Machine-learning estimates, not calculations

ZrSiO4 (I41/amd), Hf interstitial carrying total charge +2, zircon-type by estimated r2SCAN -> migration energy 0.52 eV
GaP (F-43m), migration of interstitial Pt, zinc-blende, charge +1 by estimated r2SCAN -> activation energy for migration 0.57 eV
GaAs (F-43m), Ba(Ga) diffusing via V(Ga) carrying total charge -4, zinc-blende by ML-predicted r2SCAN -> migration energy 2.46 eV
3C-SiC, diffusing O interstitials [+2] by ML-predicted HSE06 -> migration energy 3.57 eV
Si3N4 (P63/m), Pt on interstitial sites, q = +1, β-phase by ML-estimated r2SCAN -> hopping barrier for long-range diffusion 0.53 eV
ZnSe (F-43m), migration of interstitial Fe, zinc-blende, charge +1 by ML-estimated HSE06 -> hopping barrier for long-range diffusion 0.38 eV
BAs, interstitial Be atoms [+2], zinc-blende by ML-predicted HSE06 -> migration barrier 1.13 eV
SiGe, Fe in interstitial configuration [+3], ordered zinc-blende by ML-estimated r2SCAN -> activation energy for migration 0.88 eV
GaSb (F-43m), P_int(+1), zinc-blende by ML-r2SCAN -> migration barrier 0.57 eV
Ru, Cl_Ru–V_Ru complex, hcp by ML-r2SCAN -> kinetic barrier to long-range diffusion 1.77 eV
rock-salt MgO, interstitial Ni atom [+1] by ML-estimated HSE06 -> migration barrier 0.24 eV
Ti, As(Ti) diffusing via V(Ti), hcp by ML-predicted r2SCAN -> rate-limiting migration barrier 1 eV